Approximate values: calculated results with some random noise added.

The table lists the approximate r2SCAN meta-GGA migration barrier (in all three dimensions) for silver hopping between interstitial positions in rhombohedral AlLaO3 (No. 167, q = +2, unpaired electrons: 1) as about 2.1 eV.
Approximate r2SCAN meta-GGA puts the migration barrier (in all three dimensions) for N migration by the interstitial mechanism in Al (Fm-3m, fcc) at about 1.06 eV.
The entry for the hafnium–vacancy pair moving on the titanium sublattice in rutile O2Ti (No. 136, q = -4) records the approximate r2SCAN meta-GGA migration barrier (along [0 0 1]) as about 2.44 eV.
Our approximate HSE06 hybrid DFT estimate of the migration barrier (in all three dimensions) for gold hopping between interstitial positions in diamond-cubic C (No. 227, q = +1) is 4.9 eV.
With the approximate HSE06 hybrid DFT functional, the migration barrier (in all three dimensions) for antimony hopping between interstitial positions in bixbyite In2O3 (No. 206, q = +3) (remark: In r2SCAN a form with the displaced host atom further from the guest, or the host further rearranged, lies up to 0.4 eV below the lowest compact form) works out to about 1.15 eV.
The predicted migration barrier (in all three dimensions) for the beryllium–vacancy pair moving on the indium sublattice in zinc-blende InP (No. 216, q = -4) (remark: The guest and the vacancy have formal charges of one sign, so they may repel, and be kept together only by the definition), using approximate HSE06 hybrid DFT, is 2.14 eV.
The approximate HSE06 hybrid DFT prediction for the migration barrier (along [0 0 1]) of the titanium–vacancy pair moving on the germanium sublattice in rutile GeO2 (No. 136, q = -4) is 3.92 eV.
For titanium hopping between interstitial positions in diamond-cubic C (No. 227, q = 0), approximate r2SCAN meta-GGA gives the migration barrier (in all three dimensions) as about 1.7 eV.
In the approximate r2SCAN meta-GGA description of the nickel–vacancy pair moving on the zinc sublattice in zinc-blende TeZn (No. 216, q = -2, unpaired electrons: 2), the migration barrier (in all three dimensions) is about 1.4 eV.
The table lists the approximate r2SCAN meta-GGA migration barrier (along [0 1 0]) for the chlorine–vacancy pair moving on the oxygen sublattice in θ-Al2O3 (No. 12, q = +1) (remark: At the highest saddle the closed shell isn't the lowest electronic state) as about 4.49 eV.
For B migration by the interstitial mechanism in Sc2O3 (Ia-3, bixbyite, charge +3), the approximate HSE06 hybrid DFT migration barrier (in all three dimensions) is 2.20 eV.
